Approximate values: calculated results with some random noise added.

This section concerns largely disordered LuW/Al2O3, with 7 O/nm² at the interface (remark: a learned potential made the glass), whose unrelaxed work of adhesion in approximate DFT-r2SCAN is 3.6 J/m².
In this work, the upper bound on the 3D migration barrier for Mo migration by the interstitial mechanism in SiC (P63mc, 4H, charge 0) (remark: The lowest form's or the saddle's largest moves, in the smaller cell and then in HSE06, add up to over 0.8 Å, so HSE06's value is less sure; If the spin changes on the way, to 2 unpaired electrons, the barrier in r2SCAN could be as low as 3.34 eV) at the approximate DFT-r2SCAN level is about 4.2 eV.
With the approximate DFT-r2SCAN functional, the transition level ε(+2/0) measured from the VBM for a S substitutional on O adjacent to a Mg substitutional on Si in alpha-quartz silica (P3_221) works out to about 1.61 eV.
For reference, the approximate r2SCAN (VASP, relaxed) segregation energy with respect to a bulk site for As for Si in the film (site 7, with 5 Ti and 3 Si as neighbours) at a contact of amorphous Ti0.50Si0.50 on Si, sample 11 is about -0.29 eV.
The transition level ε(-2/-3) measured from the VBM obtained with approximate DFT-r2SCAN for a missing Al atom adjacent to a C substitutional on Al in alpha-alumina (remark: C_Al–v_Al(-3) may not be converged) is about 4.75 eV.
The band offset CBM(In0.5Al0.5P) − CBM(In0.5Ga0.5P) that approximate DFT-r2SCAN assigns to the In0.5Al0.5P/In0.5Ga0.5P(001) heterojunction is 0.2 eV.
Density functional theory with approximate DFT-HSE06 puts the pairing energy (neutral pair from neutral constituents, > 0 is attractive) for Ca on Al's site next to Hf on Al's site in α-Al2O3 (R-3c) at 6.72 eV.
With the approximate HSE06 + spin-orbit coupling functional, the segregation energy with respect to a bulk site for As for Si in the film (site 11, with 6 Ti and 2 Si as neighbours) at a contact of amorphous Ti0.62Si0.38 on Si, sample 2 works out to -0.79 eV.
